# Surrogate-model predictions for real and hypothetical materials

amorphous Fe66Ti13Bi13Hf8 oxide by ML-r2SCAN+rVV10 (remark: a learned potential made the glass) => Young's modulus 95 GPa
amorphous Sc62Hf38 oxide by ML-r2SCAN+rVV10 (remark: a learned potential made the glass) => Young's modulus 143 GPa
glassy Sn₁₇Bi₁₃Sb₁₂Se₅₈ (at.%) by ML-r2SCAN+rVV10 (remark: a learned potential made the glass) => Young's modulus 22.9 GPa
amorphous Si59P26Li15 oxide by ML-r2SCAN+rVV10 (remark: a learned potential made the glass) => Young's modulus 58 GPa
amorphous As42Ge32Te26 by ML-r2SCAN+rVV10 (remark: a learned potential made the glass) => Young's modulus 32.4 GPa
amorphous La45Hf32Al23 oxynitride with 50% N by ML-r2SCAN+rVV10 (remark: a learned potential made the glass) => Young's modulus 103 GPa
glassy Al₃₃N₅₈H₉ (at.%, 2.506 g/cc) by ML-r2SCAN+rVV10 (remark: a learned potential made the glass) => Young's modulus 251 GPa
amorphous W18In13As41Te28 by ML-r2SCAN+rVV10 (remark: a learned potential made the glass) => Young's modulus 37.6 GPa
non-crystalline Fe₅₁Ni₂₉P₁₃C₇ (at.%) by ML-r²SCAN (remark: a learned potential made the glass; the modulus is about 15% above a fully relaxed glass's) => Young's modulus 138 GPa
amorphous Al73Sb16Ge11 oxide by ML-r2SCAN+rVV10 (remark: a learned potential made the glass) => Young's modulus 145 GPa
glassy Al₄₁Sb₁₃Te₄₆ (at.%) by ML-r2SCAN+rVV10 (remark: a learned potential made the glass) => Young's modulus 35.8 GPa
amorphous Al33Zr32Ge21Sc14 oxide by ML-r2SCAN+rVV10 (remark: a learned potential made the glass) => Young's modulus 126 GPa